# Output of a DFT surrogate for materials that may not exist

With ML-HSE, we obtain for CuNdLi2OSe2 [P4/nmm] (remark: 4f levels left out) an estimated bandgap energy of 2.71 eV. With ML-DD-r2SCANH with spin-orbit coupling, we obtain for VAg2Cs4PS8 [P1] an estimated bandgap energy of 3.27 eV. Calculations on Cs3NiSn2O9 [P-3m1] with ML-HSE yield an estimated bandgap energy of 0.07 eV. Calculations on RuSn2Se6 [Imm2] with ML-GW (G0W0 from r2SCAN) yield an estimated bandgap energy of 0.90 eV. With ML-HSE, we obtain for Mg8SN4 [F-43m] an estimated bandgap energy of 0.30 eV. Calculations on Ho4Y2S9 [P-3c1] with ML-HSE (remark: 4f levels left out) yield an estimated bandgap energy of 3.38 eV. Calculations on S15Ge16FeO48 [P312] with ML-HSE yield an estimated bandgap energy of 2.98 eV. Calculations on Ca3ZrTePbS5 [Pnma] with ML-HSE yield an estimated bandgap energy of 1.33 eV. Calculations on CdLiFrSe2 [I-4m2] with ML-HSE06+D3 yield an estimated bandgap energy of 2.49 eV. Calculations on TaLaON2 [I212121] with ML-HSE yield an estimated bandgap energy of 1.93 eV. With ML-HSE, we obtain for BiCs2KCl6 [R-3] an estimated bandgap energy of 4.95 eV. With ML-HSE, we obtain for Hg2TeS [I-42d] an estimated bandgap energy of 0.05 eV.